Surrogate-model predictions for real and hypothetical materials (not first-principles results)

CoAl (110) bonded to Sn-terminated Zr₂SnC (0001) by ML-r2SCAN+rVV10 (remark: this method failed a lab check) -> ideal work of separation (W_sep) 2.80 J m-2
Li (110) bonded to Sc₂Si₂O₇ (111) by ML-r2SCAN+rVV10 (remark: this method failed a lab check) -> ideal work of separation (W_sep) 1.11 J m-2
Al3Sc(111) on C(111) (diamond structure) by ML-r2SCAN+rVV10 (remark: this method failed a lab check) -> ideal work of separation (W_sep) 1.29 J m-2
Bi (0001) bonded to LaAlO₃ (101̄0) by ML-r2SCAN+rVV10 (remark: this method failed a lab check) -> ideal work of separation (W_sep) 0.35 J m-2
Cu (001) bonded to α-silicon nitride-structured Si₃N₄ (0001) by ML-r2SCAN+rVV10 (remark: this method failed a lab check) -> ideal work of separation (W_sep) 1.84 J m-2
Ir (001) bonded to V-terminated V₂AlC (0001) by ML-r2SCAN+rVV10 (remark: this method failed a lab check) -> ideal work of separation (W_sep) 6.59 J m-2
TiN (001) bonded to Al₂SiO₅ (001) by ML-r2SCAN+rVV10 (remark: this method failed a lab check) -> ideal work of separation (W_sep) 1.13 J m-2
Pt3Sn(111) on Sn-ended Ti2SnC(0001) (211 MAX structure) by ML-r2SCAN+rVV10 (remark: this method failed a lab check) -> ideal work of separation (W_sep) 2.47 J m-2
In(101) on VSi2(0001) (C40 structure) by ML-r2SCAN+rVV10 (remark: this method failed a lab check) -> ideal work of separation (W_sep) 1.70 J m-2
Ir (001) bonded to Sc₂Si₂O₇ (110) by ML-r2SCAN+rVV10 (remark: this method failed a lab check) -> ideal work of separation (W_sep) 1.25 J m-2
Re (0001) bonded to VN (110) by ML-r2SCAN+rVV10 (remark: this method failed a lab check) -> ideal work of separation (W_sep) 4.35 J m-2
Co (0001) bonded to WB (112) by ML-r2SCAN+rVV10 (remark: this method failed a lab check) -> ideal work of separation (W_sep) 4.37 J m-2